LuLiAs2S6 (space group C2/c)
functional: ML-DFT (r2SCAN)
hole mass: 1.80 m_e

PdCoLiS4 (space group Imma)
functional: ML-DFT (r2SCAN)
formation energy: -0.65 eV/atom

Y3Pd4Si4 (space group Immm)
functional: ML-DFT (r2SCAN)
estimated band gap: 0.00 eV

Hg0.3125Zn0.6875S0.375Te0.625/AlAs0.5625Sb0.4375 on InP(110)
functional: ML-HSE06+SOC
remark: this method failed a lab check
electron barrier from the first layer into the second: 0.58 eV

Au3PtLa4 (space group Pmm2), (112) facet
functional: ML-DFT (r2SCAN)
surface energy: 0.85 J/m2

BiAs3Se6 (space group P21/m), arsenic monovacancy (V_{As}), optimal growth conditions for forming the defect
functional: ML-r2SCAN+rVV10 with HSE06 band edges
remark: further charges may be stable
formation energy with Fermi level in mid gap: 0.25 eV

amorphous As21Si10Te37Se32
functional: ML-r2SCAN+rVV10
remark: a learned potential made the glass
formation energy: -0.05 eV/atom

amorphous 86SiO2–14TiO2 (mol%)
functional: an ML model of a learned potential
density: 2.27 g/cm³